Machine-learning estimates, not calculations

cubic BaSe(100)/trigonal Li₂ZrF₆(101̄0) interface by ML-r²SCAN+rVV10 => W_sep 0.61 J m⁻²
P63/mmc ScTe(10-10) on R-3m Sr2NI(0001) by ML-r²SCAN+rVV10 (remark: this method failed a lab check: work of separation) => W_sep 0.56 J m⁻²
orthorhombic Zr₃AlN(021)/cubic YB₁₂(111) interface by ML-r²SCAN+rVV10 => W_sep 5.85 J m⁻²
Zr(0001) deposited on Al-terminated Ti₂AlC(0001) (211 MAX type) by ML-r²SCAN+rVV10 (remark: this method has passed no lab check, and failed one on pairs that react) => W_sep 3.38 J m⁻²
trigonal Te(101̄0)/orthorhombic MgTe₂O₅(110) interface by ML-r²SCAN+rVV10 => W_sep 0.27 J m⁻²
rhombohedral PtTe(0001)/hexagonal NbSe₂(0001) interface by ML-r²SCAN+rVV10 => W_sep 0.44 J m⁻²
Al(001) on GeO2(110) (rutile structure) by ML-r²SCAN+rVV10 (remark: this method failed a lab check: a work of adhesion's change between two substrates) => W_sep 1.44 J m⁻²
P21/m Ta2Se3(10-1) on Pmmn Cu3Al(100) by ML-r²SCAN+rVV10 => W_sep 0.89 J m⁻²
W(110) deposited on Nb₂C(011̄2) (anti-CdI2 type) by ML-r²SCAN+rVV10 (remark: this method has passed no lab check, and failed one on pairs that react) => W_sep 4.2 J m⁻²
Imm2 Cu2SnTe3(010) on I4/mcm Mo5Ge3(110) by ML-r²SCAN+rVV10 => W_sep 2.11 J m⁻²
cubic CoSi(111)/hexagonal SrPd₅(0001) interface by ML-r²SCAN+rVV10 => W_sep 3.78 J m⁻²
TiSi₂(001) [Fddd]/orthorhombic PbBr₂(001) interface by ML-r²SCAN+rVV10 (remark: this method failed a lab check: work of separation) => W_sep 0.96 J m⁻²
orthorhombic HfGe₂(001)/hexagonal YSi₂(112̄0) interface by ML-r²SCAN+rVV10 => W_sep 1.6 J m⁻²
Ti(0001) deposited on VSi₂(112̄1) (C40 type) by ML-r²SCAN+rVV10 (remark: this method has passed no lab check, and failed one on pairs that react) => W_sep 4.54 J m⁻²
tetragonal CdSnP₂(110)/cubic Ca₃BiN(110) interface by ML-r²SCAN+rVV10 => W_sep 1.16 J m⁻²
cubic ZrRu(110)/cubic CaSe(100) interface by ML-r²SCAN+rVV10 (remark: this method failed a lab check: work of separation) => W_sep 1.26 J m⁻²
P-3m1 SiTe2(10-10) on Cmc21 K2Se3(110) by ML-r²SCAN+rVV10 (remark: this method failed a lab check: work of separation) => W_sep 0.28 J m⁻²
cubic ZrN(100)/tetragonal NbP(103) interface by ML-r²SCAN+rVV10 => W_sep 2.04 J m⁻²
Pm-3n V3Sb(110) on P63/mmc Ru(0001) by ML-r²SCAN+rVV10 => W_sep 5.54 J m⁻²
P21/c Pt5Se4(001) on P41212 Ti5Si4(101) by ML-r²SCAN+rVV10 => W_sep 2.55 J m⁻²
Fm-3m Th(100) on P-31c Ti6O(0001) by ML-r²SCAN+rVV10 => W_sep 3.03 J m⁻²
cubic Co₂MnGe(110)/hexagonal Ti(0001) interface by ML-r²SCAN+rVV10 => W_sep 4.93 J m⁻²
R-3m PtCoO2(0001) on Pnma SrCaGe(001) by ML-r²SCAN+rVV10 (remark: this method failed a lab check: work of separation) => W_sep 3.67 J m⁻²
Pnma Ni2Si(001) on F-43m InP(110) by ML-r²SCAN+rVV10 (remark: this method failed a lab check: work of separation) => W_sep 2 J m⁻²
hexagonal NbSe₂(0001)/tetragonal Ni₃P(110) interface by ML-r²SCAN+rVV10 => W_sep 1.38 J m⁻²
tetragonal Bi₂O₂Se(112)/orthorhombic AgCd₂GaS₄(110) interface by ML-r²SCAN+rVV10 => W_sep 0.53 J m⁻²
Ag(001) deposited on Mg-terminated KMgF₃(001) (cubic perovskite type) by ML-r²SCAN+rVV10 (remark: this method failed a lab check: a work of adhesion's change between two substrates) => W_sep 0.47 J m⁻²
cubic Na₂Se(111)/hexagonal MnTe(0001) interface by ML-r²SCAN+rVV10 => W_sep 0.29 J m⁻²
cubic Ti₂C(111)/cubic SrMg(111) interface by ML-r²SCAN+rVV10 => W_sep 2.4 J m⁻²
Au(001) deposited on V-terminated V₃Si(111) (A15 type) by ML-r²SCAN+rVV10 (remark: this method has passed no lab check, and failed one on pairs that react) => W_sep 3.59 J m⁻²
hexagonal MoC(101̄0)/monoclinic BiScO₃(010) interface by ML-r²SCAN+rVV10 (remark: this method failed a lab check: work of separation) => W_sep 1.72 J m⁻²
hexagonal LaCu₂(0001)/hexagonal TaGe₂(101̄1) interface by ML-r²SCAN+rVV10 => W_sep 2.66 J m⁻²